Rough figures, taken from calculations and perturbed at random.

The entry for migration of the bromine interstitial in zircon-type hafnium(IV) silicate (+1 charge state) records the approximate HSE migration energy (Em) parallel to [0 0 1] as 0.33 eV.
Result for K migration by the interstitial mechanism in SiC (F-43m, 3C, charge +1, unpaired electrons: 2) (remark: If the spin changes on the way, to 0 unpaired electrons, the barrier in r2SCAN could be as low as 1.42 eV; If the spin changes on the way, to 0 unpaired electrons, the barrier in HSE06 could be as low as 1.24 eV), approximate HSE level, migration barrier in all three dimensions: about 1.95 eV.
We report the approximate HSE migration energy (Em) parallel to [0 0 1] for migration of the iron interstitial in polar orthorhombic hafnium(IV) oxide (neutral, unpaired electrons: 2) as about 0.92 eV.
In approximate r²SCAN, the migration energy (Em) parallel to [0 0 1] associated with migration of the potassium interstitial in β-trisilicon tetranitride (+1 charge state) is about 0.54 eV.
[approximate r²SCAN] The ΔEm for migration in the (1 0 0) plane for Ag migration by the interstitial mechanism in HfO2 (P21/c, monoclinic, charge +2, unpaired electrons: 1) is 3.21 eV.
Going by approximate r²SCAN, the migration energy (Em) parallel to [0 1 0] for migration of the chlorine interstitial in θ-aluminum(III) oxide (-1 charge state) should be about 0.57 eV.
The migration barrier in all three dimensions that approximate r²SCAN assigns to migration of the chlorine interstitial in diamond-cubic carbon (+1 charge state) is 0.97 eV.
The approximate r²SCAN functional places the migration barrier in all three dimensions for Hf migration by the vacancy mechanism in BAs (F-43m, zinc-blende, on B's site, paired with a vacancy of B, charge -2) (remark: In r2SCAN the search met a form with two or more host atoms on other elements' sites, 1.5 eV under the path's top; In r2SCAN, at the lowest form, the triplet lies only +0.37 eV from the closed shell before it relaxes, and it has a path only in the smaller cell) at about 3.24 eV.
If you need the migration energy (Em) parallel to [1 2 1̄] for Ti migration by the interstitial mechanism in LaAlO3 (R-3c, rhombohedral, charge +2) (remark: At the highest saddle the closed shell isn't the lowest electronic state; If the spin changes on the way, to 2 unpaired electrons, the barrier in r2SCAN could be as low as 0.64 eV; If the spin changes on the way, to 2 unpaired electrons, the barrier in HSE06 could be as low as 0.59 eV), approximate HSE gives about 1.3 eV.
